ML estimates for possibly hypothetical materials (not first-principles results)

- V3Sb/GaSb(110) Schottky junction: ML-r2SCAN with HSE06 band edges (remark: this method failed a lab check) electron barrier 0.40 eV
- Ni3Sn4/AlGaAs2(001) Schottky junction: ML-r2SCAN with HSE06 band edges (remark: this method failed a lab check) electron barrier 0.98 eV